README: all listed values are machine-learned estimates of what the stated method would give and should not be cited as calculations or measurements. Some random noise has been added.

Checked the ML-predicted r2SCAN+rVV10 relaxed separation work for W₂C(111) covered first with a sheet density of 7.1e14 H atoms per cm² and then with Pd(001) (remark: this method has passed no lab check, and failed one on pairs that react) and got 3.46 J m-2.
The ML-predicted r2SCAN meta-GGA data give the relaxed interfacial work of separation for Cd(0001) deposited over 3.7e14 atoms/cm² of Zr on CoSi(110) (remark: not checked against measurements) as 1.48 J m-2.
Question: For the Ag(111)/B-ended TaB₂(0001) boundary decorated with 0.22 ML of Cl (remark: this method has passed no lab check, and failed one on pairs that react), what is the work of adhesion (energy per area to part the interface into relaxed surfaces, leaving the impurity where the energy is lower) in ML-predicted r2SCAN+rVV10? Answer: 1.0 J m-2.
For a system consisting of Al-ended V₂AlC(0001) covered first with 5.0 H atoms per square nanometre and then with TiAl(101) (remark: this method has passed no lab check, and failed one on pairs that react), the ML-predicted r2SCAN+rVV10 relaxed separation energy per unit area is about 2.0 J m-2.
For the interface between K(110) and Hf-ended HfB₂(0001) containing 1.00 ML of Cr (remark: not checked against measurements), the relaxed adhesion energy (work per area to split the interface, minimized over which surface keeps the impurity) at the ML-predicted r2SCAN meta-GGA level of theory is about 0.9 J m-2.
For reference, the ML-predicted r2SCAN meta-GGA relaxed film-substrate work of separation for an interface holding H at 9.1 atoms per nm² between Ag(001) and WO₂(111) (remark: not checked against measurements) is 0.7 J m-2.
ML-predicted r2SCAN+rVV10 | Al(111) in contact with Hf-ended HfB₂(0001) across an interface containing 1.0e15 atoms/cm² of N (remark: this method has passed no lab check, and failed one on pairs that react) | impurity-modified work of separation | about 2.45 J m-2
